Neural-network predictions for real and hypothetical materials

With ML-DFT-HSE06, we obtain for Sr2CdAs2 in Cmc2_1 an electronic permittivity of 8.6.